- IrZnBa2O6 (R-3m, No. 166): ML-DFT (r2SCAN) Js 0.001 T
- Zr2UN2 (I4/mmm, No. 139): ML-DFT (r2SCAN) formation enthalpy with spin-orbit coupling -1.44 eV per atom
- ordered Hf0.5Ti0.5La (P2/m, No. 10): ML-DFT (r2SCAN) imaginary dielectric function ε2 (interband only) at 5 eV 5.35
- ordered Sc3PSe1.5S0.5 (C2/m, No. 12): ML-DFT (r2SCAN) reflectivity (450 nm) 24.4 %
- Sc2Al2MoWN8 (P-1): ML-DFT (r2SCAN) atomization energy per atom 5.99 eV per atom
- ordered Mg0.25Zn0.75Be2Te0.75S2.25 (Cc, No. 9), evaluated at temperature T = 300 K: ML-r²SCAN+rVV10 lattice thermal conductivity along the c axis 12.9 W/mK
- Nb6WGa (I4/mmm): ML-DFT (r2SCAN) ρ × λ (best axis) 9.8 ×10⁻¹⁶ Ω m²
- Ru2SnCoGa2Sc3 (I4mm, No. 107): ML-DFT (r2SCAN) reflectivity (633 nm) 49.1 %
- Ru3Sc24Zr8Hf3La (Cc, No. 9): ML-DFT (r2SCAN) imaginary dielectric function ε2 (interband only) at 1.5 eV 26.2
- hexagonal tantalum disulfide (0001) on a trigonal hafnium ditelluride (0001) substrate: ML-r²SCAN+rVV10 Φ(TaS2) − Φ(HfTe2) 1.17 eV
- In7Cu5 (I4mm, No. 107): ML-DFT (r2SCAN) minimum principal-axis bare plasma energy ħω_p,min 6.23 eV
- Ru2Co2Ni (Cmcm): ML-DFT (r2SCAN) magnon bandwidth W 413 meV
- Sn2Sc2Ca4Te4Se5 (Imm2, No. 44): ML-r²SCAN+rVV10 formation enthalpy with spin-orbit coupling -1.60 eV per atom
- Au6TlCe2TbNa7Br12 (P-31c, No. 163): ML-r²SCAN+U me* along c 2.27 m₀
- Sb6Pt2AsS3 (C2/m): ML-DFT (r2SCAN) formation enthalpy with spin-orbit coupling -0.31 eV per atom
- osmium dioxide deposited on zinc oxide (000-1): ML-r²SCAN with HSE06 band edges (remark: this method failed a lab check) barrier height ΦBp 1.36 eV
- Ti3GeC2 (P63/mmc): ML-DFT (r2SCAN) bulk modulus of elasticity 190 GPa
- Ti3MnSiAg3B4 (Cm): ML-DFT (r2SCAN) estimated band gap with SOC 0.01 eV
- Al2Na2Si3O10 (Fdd2, No. 43), evaluated at temperature T = 300 K: ML-DFT (r2SCAN) phonon thermal conductivity 2.00 W/mK
- Be2Sn2As3P (C2), at 300 K: ML-r²SCAN+rVV10 lattice thermal conductivity along the c axis 25.3 W/mK
- Rh4Zr3Sc (R-3m, No. 166): ML-DFT (r2SCAN) imaginary dielectric function ε2 (interband only) at 1.25 eV 20.0
- C13H17NO3Se3 (P-1, No. 2): ML-DFT (r2SCAN) r²SCAN energy gap without spin-orbit interaction 2.39 eV
- RbLaMnTe3 (Cmcm): ML-r²SCAN+rVV10 energy separation to the next conduction band of the same spin 0.02 eV
- Ho2ZrS5 (Pnma): ML-DFT (r2SCAN) vibrational Helmholtz energy A_vib at 298 K -7 meV atom⁻¹
- AlGa4Ti3Sr2 (P-4m2, No. 115): ML-DFT (r2SCAN) ν 0.249
- InBiZn2O (P4/mmm, No. 123): ML-DFT (r2SCAN) reflectivity (550 nm) 61.6 %
- NiPSe3 (C2/m, No. 12), evaluated at temperature T = 300 K: ML-r²SCAN+rVV10 Λ_median of heat-carrying phonons 71 nm
- Pd3CoY4 (Pmm2, No. 25): ML-DFT (r2SCAN) resistivity–mean free path product along the worst axis 43.0 ×10⁻¹⁶ Ω m²
- BaAgTaS4 (P21/m): ML-r²SCAN+rVV10 valence band DOS mass 2.66 m₀
- Zn3Mn (P63/mmc, No. 194): ML-DFT (r2SCAN) magnetic moment 0.888 Bohr magnetons per atom
- RuY2S6 (P1, No. 1): ML-DFT (r2SCAN) e⁻ polaron eff. mass 1.70 m₀
- palmierite-type strontium orthovanadate (0001)/zinc-blende beryllium telluride (100) junction: ML-r²SCAN+rVV10 with HSE06 band edges electron barrier from BeTe into Sr3V2O8 -1.04 eV